Surrogate-model predictions

crystal; functional; remark; work of separation [J m-2]
tetragonal MoSi2(001)/orthorhombic Ca3SiO(001); ML-estimated r²SCAN+rVV10; this method failed a lab check: work of separation; 1.51
P41212 Ti5Si4(001) on P42/m PdS(001); ML-estimated r²SCAN+rVV10; this method failed a lab check: work of separation; 3.63
cubic CaTe(100)/cubic KCl(100); ML-estimated r²SCAN+rVV10; -; 0.53
hexagonal Hf5Al3N(10-10)/hexagonal Zr3Al3C5(0001); ML-estimated r²SCAN+rVV10; -; 2.58
hexagonal Ti2InN(0001)/hexagonal Co(0001); ML-estimated r²SCAN+rVV10; -; 5.39
Fm-3m VN(100) on Pm-3m HoMg(100); ML-estimated r²SCAN+rVV10; -; 2.59
cubic LaH2(111)/hexagonal C(0001); ML-estimated r²SCAN+rVV10; -; 0.61
tetragonal ZrS(001)/TaN(10-11) [P-6m2]; ML-estimated r²SCAN+rVV10; -; 2.21
bcc V(100)/cubic ScB12(110); ML-estimated r²SCAN+rVV10; -; 6.35
rhombohedral CuAlO2(01-12)/wurtz-stannite Cu2ZnSiS4(010); ML-estimated r²SCAN+rVV10; -; 0.66
tetragonal VNi3(001)/trirutile Bi2MgO6(100); ML-estimated r²SCAN+rVV10; this method failed a lab check: work of separation; 5.39
tetragonal CuAl2(110)/rhombohedral BaNiF6(11-20); ML-estimated r²SCAN+rVV10; this method failed a lab check: work of separation; 3.87